1. cubic strontium titanate (100) with a cubic yttrium oxide (110) overlayer: ML-r2SCAN+rVV10 with HSE06 band edges valence offset (film less substrate) -0.5 eV
2. P-421m AgYTe2(100) on Fm-3m BaTe(100): ML-r2SCAN+rVV10 with HSE06 band edges valence offset (film less substrate) -0.2 eV
3. tetragonal AlInP2(100) [zincblende (110)] with a rhombohedral KErS2(10-14) overlayer: ML-r2SCAN+rVV10 with HSE06 band edges (remark: 4f levels left out) valence offset (film less substrate) -1.0 eV
4. cubic silicon(111) with a cubic strontium oxide (100) overlayer: ML-r2SCAN+rVV10 with HSE06 band edges valence offset (film less substrate) -3.0 eV
5. rhombohedral Sr3P2O8(0001) with a PbFCl-type neodymium oxychloride (001) overlayer: ML-r2SCAN+rVV10 with HSE06 band edges (remark: 4f levels left out) valence offset (film less substrate) -2.7 eV
6. hexagonal molybdenum disulfide (0001) with a rhombohedral KErS2(10-14) overlayer: ML-r2SCAN+rVV10 with HSE06 band edges (remark: 4f levels left out) valence offset (film less substrate) 0.2 eV
7. tetragonal tin(IV) fluoride (001) with a rhombohedral Ba3Nb2O8(0001) overlayer: ML-r2SCAN+rVV10 with HSE06 band edges valence offset (film less substrate) 4.6 eV
8. cubic barium stannate (100) with a trigonal BaMg2P2(10-11) overlayer: ML-r2SCAN+rVV10 with HSE06 band edges valence offset (film less substrate) 2.5 eV
9. silica(100) (P41212) with a cubic cadmium fluoride (110) overlayer: ML-r2SCAN+rVV10 with HSE06 band edges valence offset (film less substrate) -1.3 eV
10. orthorhombic strontium pyroniobate (010) with an ε-GaSe(0001) overlayer: ML-r2SCAN+rVV10 with HSE06 band edges valence offset (film less substrate) 2.1 eV
11. sillenite Bi12GeO20(110) with a tetragonal AlInAs2(100) [zincblende (110)] overlayer: ML-r2SCAN+rVV10 with HSE06 band edges valence offset (film less substrate) 1.7 eV
12. R-3m SrCN2(01-12) on Fdd2 Ag2O3(110): ML-r2SCAN+rVV10 with HSE06 band edges valence offset (film less substrate) 0.7 eV
13. R-3 ZnSnF6(01-12) on Fd-3m Ge(111): ML-r2SCAN+rVV10 with HSE06 band edges valence offset (film less substrate) -5.7 eV
14. cubic zirconium oxysulfide (110) with a 1:2 ordered perovskite barium magnesium niobate (0001) overlayer: ML-r2SCAN+rVV10 with HSE06 band edges valence offset (film less substrate) -1.0 eV
15. hexagonal SrP(10-10) with a rhombohedral iron borate (10-11) overlayer: ML-r2SCAN+rVV10 with HSE06 band edges valence offset (film less substrate) -2.8 eV
16. tetragonal copper indium diselenide (110) with a cubic lithium sulfide (111) overlayer: ML-r2SCAN+rVV10 with HSE06 band edges valence offset (film less substrate) -1.3 eV